# ML estimates for real and hypothetical materials (not calculations)

When rhombohedral intermetallic Rh3Pd2 (space group R-3m, No. 166) is calculated with ML-r²SCAN (remark: without LO-TO splitting), the highest Γ-point phonon frequency is 241 cm⁻¹.
We ran ML-r2SCAN+rVV10 on monoclinic ordered Al0.375In0.125Ga0.5As (space group C2, No. 5) (remark: without LO-TO splitting) and found that its highest Γ-point phonon frequency is 364 cm⁻¹.
When Ca2MnN3 (space group P-1) is calculated with ML-r²SCAN (remark: without LO-TO splitting), the highest Γ-point phonon frequency is 860 cm⁻¹.
When CdAl4HfN6 (space group Cm) is calculated with ML-r²SCAN (remark: without LO-TO splitting), the highest Γ-point phonon frequency is 791 cm⁻¹.
We ran ML-r²SCAN on orthorhombic tantalum aluminum silicide (TaAlSi) (space group Pnma, No. 62) (remark: without LO-TO splitting) and found that its highest Γ-point phonon frequency is 447 cm⁻¹.
When K3ReO5 (space group P-1) is calculated with ML-r²SCAN (remark: without LO-TO splitting), the highest Γ-point phonon frequency is 898 cm⁻¹.
We ran ML-r²SCAN on rhombohedral C4Ge4ReTc7 (space group R3m, No. 160) (remark: without LO-TO splitting) and found that its highest Γ-point phonon frequency is 682 cm⁻¹.
When monoclinic barium strontium copper sulfide (BaSrCu2S3) (space group P2_1/m, No. 11) is calculated with ML-r²SCAN (remark: without LO-TO splitting), the highest Γ-point phonon frequency is 299 cm⁻¹.
When monoclinic Ba3Ir8O24RaSn4 (space group C2, No. 5) is calculated with ML-r²SCAN (remark: without LO-TO splitting), the highest Γ-point phonon frequency is 677 cm⁻¹.
We ran ML-r2SCAN+U on monoclinic zirconium manganese oxide (ZrMn3O9) (space group Cc, No. 9) (remark: without LO-TO splitting) and found that its highest Γ-point phonon frequency is 882 cm⁻¹.
We ran ML-r2SCAN+rVV10 on AlPTe4 (space group P-42c) (remark: without LO-TO splitting) and found that its highest Γ-point phonon frequency is 387 cm⁻¹.
When monoclinic C4O11Sc2 (space group Pc, No. 7) is calculated with ML-r²SCAN (remark: without LO-TO splitting), the highest Γ-point phonon frequency is 1703 cm⁻¹.
When orthorhombic calcium vanadium oxide (Ca2VO4) (space group Imma, No. 74) is calculated with ML-r2SCAN+U (remark: without LO-TO splitting), the highest Γ-point phonon frequency is 733 cm⁻¹.
We ran ML-r2SCAN+rVV10 on orthorhombic AcAg4LaSe9Zr2 (space group Cmc2_1, No. 36) (remark: without LO-TO splitting) and found that its highest Γ-point phonon frequency is 233 cm⁻¹.
We ran ML-r²SCAN on cubic cobalt calcium chromium oxide (CoCaCr4O8) (space group F-43m, No. 216) (remark: without LO-TO splitting) and found that its highest Γ-point phonon frequency is 675 cm⁻¹.
We ran ML-r²SCAN on cubic platinum telluride (PtTe3) (space group Ia-3d, No. 230) (remark: without LO-TO splitting) and found that its highest Γ-point phonon frequency is 149 cm⁻¹.
When Ag2SnSeS2 (space group C2) is calculated with ML-r2SCAN+rVV10 (remark: without LO-TO splitting), the highest Γ-point phonon frequency is 349 cm⁻¹.
When tetragonal tantalum germanide (Ta5Ge3) (space group P4/n, No. 85) is calculated with ML-r²SCAN (remark: without LO-TO splitting), the highest Γ-point phonon frequency is 291 cm⁻¹.
We ran ML-r2SCAN+rVV10 on trigonal H2O2Sr (space group P3_121, No. 152) (remark: without LO-TO splitting) and found that its highest Γ-point phonon frequency is 3775 cm⁻¹.
When orthorhombic Cd2GeO4 (space group Pnma, No. 62) is calculated with ML-HSE (remark: without LO-TO splitting), the highest Γ-point phonon frequency is 805 cm⁻¹.
When monoclinic strontium niobium oxide (Sr2Nb2O7) (space group P2_1, No. 4) is calculated with ML-r²SCAN (remark: without LO-TO splitting), the highest Γ-point phonon frequency is 873 cm⁻¹.
We ran ML-r2SCAN+rVV10 on orthorhombic lithium tin telluride (Li2SnTe3) (space group Cmc2_1, No. 36) (remark: without LO-TO splitting) and found that its highest Γ-point phonon frequency is 323 cm⁻¹.
When laurionite-type BrHOPb is calculated with ML-r²SCAN (remark: without LO-TO splitting), the highest Γ-point phonon frequency is 3775 cm⁻¹.
When tetragonal Ba3O2S2Zn (space group P4/nmm, No. 129) is calculated with ML-HSEsol (remark: without LO-TO splitting), the highest Γ-point phonon frequency is 452 cm⁻¹.
We ran ML-r2SCAN+rVV10 on Tl3GeSe3 (space group C2/m) (remark: without LO-TO splitting) and found that its highest Γ-point phonon frequency is 280 cm⁻¹.
When orthorhombic HoNaO4Si (space group Pnma, No. 62) is calculated with ML-r²SCAN (remark: without LO-TO splitting), the highest Γ-point phonon frequency is 1018 cm⁻¹.
When monoclinic gallium boride (Ga2B) (space group P2/m, No. 10) is calculated with ML-r²SCAN (remark: without LO-TO splitting), the highest Γ-point phonon frequency is 912 cm⁻¹.
We ran ML-r2SCAN+U on rhombohedral chromium rhodium oxide (CrRh3O6) (space group R3, No. 146) (remark: without LO-TO splitting) and found that its highest Γ-point phonon frequency is 645 cm⁻¹.
We ran ML-r2SCAN+rVV10 on Al8Ga4As9P3 (space group P212121) (remark: without LO-TO splitting) and found that its highest Γ-point phonon frequency is 430 cm⁻¹.
We ran ML-r2SCAN+U on cubic cesium zinc fluoride (Cs2ZnF6) (space group Fm-3m, No. 225) (remark: without LO-TO splitting) and found that its highest Γ-point phonon frequency is 522 cm⁻¹.
We ran ML-r²SCAN on monoclinic H2O6Se2Zn (space group P2_1, No. 4) (remark: without LO-TO splitting) and found that its highest Γ-point phonon frequency is 3147 cm⁻¹.
We ran ML-r²SCAN on hexagonal lanthanum scandium oxide (LaSc3O6) (space group P6_3/mmc, No. 194) (remark: without LO-TO splitting) and found that its highest Γ-point phonon frequency is 694 cm⁻¹.